1. Ca(CH3)2Br2 (C2/m): ML-r2SCAN+rVV10 energy of the next conduction band above the lowest one 0.45 eV
2. NaAgGe2Br6 (R3): ML-r2SCAN+rVV10 energy of the next conduction band above the lowest one 0.04 eV
3. Rb2Hg7S8 (C222): ML-r2SCAN+rVV10 energy of the next conduction band above the lowest one 0.97 eV
4. P6H5OF (P21): ML-r2SCAN+rVV10 energy of the next conduction band above the lowest one 0.03 eV
5. PaBr11 (P-1): ML-r2SCAN+rVV10 energy of the next conduction band above the lowest one 0.04 eV
6. I3Cl (Cmc21): ML-r2SCAN+rVV10 energy of the next conduction band above the lowest one 0.03 eV
7. calcium monoaluminate (Cmcm): ML-r²SCAN energy of the next conduction band above the lowest one 0.46 eV
8. Rb3In3(PO4)4 (C2/c): ML-r²SCAN energy of the next conduction band above the lowest one 1.05 eV
9. H27C20NO3F2 (P21/c): ML-r2SCAN+rVV10 energy of the next conduction band above the lowest one 0.00 eV
10. K2Ca2US6 (C2/m): ML-r2SCAN+rVV10 energy of the next conduction band above the lowest one 0.24 eV
11. K2In2As3 (P21/c): ML-r2SCAN+rVV10 energy of the next conduction band above the lowest one 0.19 eV
12. C24H26N2O2Si2 (P-1): ML-r2SCAN+rVV10 energy of the next conduction band above the lowest one 0.10 eV
13. Mo2O4(V2O7) (Pnma): ML-r²SCAN energy of the next conduction band above the lowest one 0.00 eV
14. C11H9BrN4S (Pc): ML-r2SCAN+rVV10 energy of the next conduction band above the lowest one 0.00 eV
15. RhICl2 (C2/m): ML-r2SCAN+rVV10 energy of the next conduction band above the lowest one 0.11 eV
16. Ba5La2Al2ZrO13 (P-1): ML-r²SCAN energy of the next conduction band above the lowest one 0.09 eV
17. KRbScF5 (Pmc21): ML-r²SCAN energy of the next conduction band above the lowest one 0.05 eV
18. MgGa2I8 (C2/m): ML-r2SCAN+rVV10 energy of the next conduction band above the lowest one 0.70 eV
19. C15H14IPO (P21): ML-r2SCAN+rVV10 energy of the next conduction band above the lowest one 0.00 eV
20. C7H7CdO (P21/c): ML-r2SCAN+rVV10 energy of the next conduction band above the lowest one 0.00 eV
21. Mg2AgFeO4 (P4/mmm): ML-r²SCAN energy of the next conduction band above the lowest one 0.28 eV
22. B15H15N5In4 (P-1): ML-r2SCAN+rVV10 energy of the next conduction band above the lowest one 0.37 eV
23. Ra2Ta2O7 (Fd-3m): ML-r²SCAN energy of the next conduction band above the lowest one 0.04 eV
24. RbTb2CuTe4 (Cmcm): ML-r²SCAN energy of the next conduction band above the lowest one 0.01 eV